These calculated values have been blurred a little, so none is exact

approximate HSE06 predicts that a nearest-neighbor pair of an extra, interstitial N atom and substitutional F on the O sublattice in monoclinic HfO2 (remark: F_O–N_i(-2) can rearrange into a lower defect; F_O–N_i can rearrange into a lower defect; N_i(-3) can rearrange into a lower defect; the host may rearrange around N_i(-3); N_i can rearrange into a lower defect) has a binding energy for F_O(+1) + N_i(-3) → F_O–N_i(-2) of 1.55 eV.